ML estimates for known or invented materials

ML-r²SCAN predicts that amorphous S$_{0.68}$Si$_{0.3}$Ga$_{0.02}$ (remark: a learned potential made the glass) has a zero-frequency dielectric constant of 4.8.
ML-r²SCAN gives KO$_{6}$SbTi$_{2}$ [Pmm2, #25] an effective mass of holes of 1.9 m_0.
ML-r²SCAN gives MgN$_{2}$Si (0 1 0) [Pmc2$_{1}$, #26] a γ$_{surf}$ of 1.6 J m⁻².
ML-r²SCAN gives GdNi$_{3}$SeTe$_{6}$Zr$_{3}$ [R3, #146] a bare plasma frequency ω$_{pl}$ of 1.5 eV.
ML-r²SCAN predicts that Ga$_{12}$In$_{3}$Mg$_{2}$Pd$_{18}$Ti$_{3}$ [P4/mmm, #123] has a formation energy per atom of -0.6 eV atom⁻¹.
ML-r²SCAN gives Ca$_{2}$MgRh$_{4}$Sb$_{3}$ [P$\bar{4}$m2, #115] an elastic shear modulus of 28 GPa.
ML-r²SCAN gives the (11-20) surface of Li17Zr9N18 [P3m1] a γ$_{surf}$ of 1.5 J m⁻².
ML-r²SCAN gives O$_{24}$Si$_{2}$Sr$_{3}$U$_{3}$Zr$_{4}$ [P2$_{1}$/c, #14] a clamped-ion dielectric permittivity ε(∞) of 3.8.